Surrogate-model predictions

2H-WS2 (P63/mmc), nearest-neighbor pair of an extra, interstitial Na atom and Mo on the W site / ML-estimated HSE06 / binding energy associated with Mo_W(0) + Na_i(+1) → Mo_W–Na_i(+1) -0.1 eV
C (Fd-3m), O on the C sublattice adjacent to C at an interstitial site / ML-predicted HSE06 (remark: shallow levels aren't counted) / E(+2/+1) − E_VBM 0.31 eV